Approximate values from a learned model for materials that may not exist.

When Zn3Mo [R-3m, rhombohedral] is calculated with ML-DFT-r2SCAN, the bulk modulus is 149 GPa.
We ran ML-DFT-r2SCAN on the Ag–Rh exchange defect in Ag5RhSc3 [P-62m, hexagonal] (charge: 0) and found that its defect formation energy E_form of a closely spaced antisite pair is 0.07 eV.